Machine-learning estimates for possibly hypothetical materials (not first-principles results).

With ML-HSE06, we obtain for NaMg2InTe4 (P63mc) a predicted direct gap E_g^dir of 1.9 eV. With ML-HSE06, we obtain for AuAlF₈ (C2/m) a predicted direct gap E_g^dir of 3.7 eV. With ML-HSE06+D3, we obtain for SrAgTeBr (R-3m) a predicted direct gap E_g^dir of 2.5 eV. Calculations on Ti₃CrIn₆Sn₃F₂₇ (P2₁/m) with ML-HSE06 yield a predicted direct gap E_g^dir of 2.5 eV. With ML-HSE06, we obtain for K2Hg2ZrSe5 (P2/c) a predicted direct gap E_g^dir of 1.8 eV. With ML-r2SCAN+rVV10, we obtain for C₁₇H₁₃S₃O₆ (P-1) a predicted direct gap E_g^dir of 0.8 eV. Calculations on Ag₂MgSnO₄ (P2/m) with ML-r²SCAN yield a predicted direct gap E_g^dir of 1.5 eV. Calculations on LiCrB₂O₄F₂ (C2/c) with ML-r2SCAN+U yield a predicted direct gap E_g^dir of 3.4 eV. With ML-HSE06, we obtain for C8H8CuF6N4Sb (P-1) a predicted direct gap E_g^dir of 3.0 eV. With ML-HSE06, we obtain for C₁₆H₁₁NTe (P-1) a predicted direct gap E_g^dir of 2.5 eV. With ML-HSE06, we obtain for CsRb₇YAl₇Bi₈O₂₈ (P2₁/m) a predicted direct gap E_g^dir of 3.9 eV. With ML-r2SCAN+rVV10, we obtain for Te₁₀H₈Cl₂N₂OSi (C2) a predicted direct gap E_g^dir of 1.1 eV. With ML-HSE06, we obtain for K₂Al₄O₇ (P-1) a predicted direct gap E_g^dir of 5.8 eV. Calculations on RbHo₂Ag₃Te₅ (Cmcm) with ML-r2SCAN+rVV10 (remark: 4f levels left out) yield a predicted direct gap E_g^dir of 1.3 eV. Calculations on CaV₂Sb₄O₁₂ (I4₁/amd) with ML-r2SCANh yield a predicted direct gap E_g^dir of 3.6 eV. With ML-r2SCAN+rVV10, we obtain for KCa₂Br₅ (Immm) a predicted direct gap E_g^dir of 4.5 eV. With ML-r2SCAN+rVV10, we obtain for CsSrPSe4 (P21/m) a predicted direct gap E_g^dir of 2.0 eV. With ML-HSE06, we obtain for SmMg2O3Cl (P-1) (remark: 4f levels left out) a predicted direct gap E_g^dir of 5.6 eV. With ML-HSE06, we obtain for MgCdO2 (R3m) a predicted direct gap E_g^dir of 2.2 eV. With ML-HSE06, we obtain for KBeNbO₄ (Pna2₁) a predicted direct gap E_g^dir of 6.1 eV. Calculations on Ag2Se (P4212) with ML-HSE06 yield a predicted direct gap E_g^dir of 0.8 eV. With ML-HSE06, we obtain for Mg₂YLiTe₄ (P2/m) a predicted direct gap E_g^dir of 1.6 eV. Calculations on Li₃Pu₃Mo₃Se₄O₂₆ (P-1) with ML-HSE06 yield a predicted direct gap E_g^dir of 2.9 eV. Calculations on KF (P-6m2) with ML-HSE06 yield a predicted direct gap E_g^dir of 8.3 eV.